Output of a DFT surrogate for possibly hypothetical materials (not first-principles results).

formula & space group & system & method & remark & result \\
\hline
MnZn9Cu39Ni7 & P4/mmm & (114) surface & ML-r²SCAN & - & surface energy 1.58 J/m2 \\
monoclinic SnZr$_2$O$_6$ & P2/c, No. 13 & - & ML-r²SCAN & - & energy of formation -3.09 eV/atom \\
orthorhombic Ga$_5$Ag$_5$Ca$_2$(100) surface & Pmmm, No. 47 & - & ML-r²SCAN & - & surface energy 0.90 J/m2 \\
ludwigite-type Ni$_2$AlO$_5$B & - & - & ML-r2SCAN+U & without LO-TO splitting & top optical phonon 1384 cm-1 \\
monoclinic Mn$_2$Er$_2$Na$_2$GeO$_{10}$ & C2/c, No. 15 & - & ML-r²SCAN & - & mean electron mass 1.73 m_e \\
Ba in Rh at 400 K & - & - & ML-r²SCAN & - & free energy of segregation to grain boundaries -2.18 eV \\
TaRh$_3$ on an InGaAs$_2$ (001) substrate & - & - & ML-r2SCAN with HSE06 band edges & this method failed a lab check & electron barrier 0.03 eV \\
monoclinic AsN$_9$(010) surface & P2$_1$/m, No. 11 & - & ML-r²SCAN & - & surface energy 0.07 J/m2 \\
Ba2Ra2InNiO8 & P-1 & - & ML-HSE & - & estimated band gap 1.61 eV \\
hexagonal Bi$_3$La$_2$Sb$_3$S$_{16}$ & P6$_3$cm, No. 185 & - & ML-r²SCAN & without LO-TO splitting & top optical phonon 398 cm-1 \\
triclinic Bi$_{16}$O$_7$SF$_{32}$(010) surface & P1, No. 1 & - & ML-r2SCAN+rVV10 & - & ionization energy 6.77 eV \\
tetragonal NbRhO$_4$ & I4$_1$md, No. 109 & - & ML-r²SCAN & - & mean electron mass 2.00 m_e \\
tetragonal SnIn$_2$MgAs$_4$ & I$\bar{4}$2m, No. 121 & antimony at the tin position & ML-r2SCAN+rVV10 with HSE06 band edges & further charges may be stable & transition level above valence band (+1/0) 0.89 eV \\
triclinic NbSi$_{23}$O$_{48}$ & P1, No. 1 & temperature: 300 & ML-r²SCAN & - & mean lattice thermal conductivity with one isotope of each element at 300 K by the Boltzmann equation in r2SCAN 2.56 W/(m K) \\
C2/m CoGe(001) on P41212 SiO2(100) & - & - & ML-r2SCAN+rVV10 with HSE06 band edges & this method failed a lab check & electron barrier 3.78 eV \\
cubic BiGaErDy$_3$O$_9$(111) surface & Ia$\bar{3}$, No. 206 & - & ML-RPBE & - & adsorption energy of H by RPBE -0.04 eV \\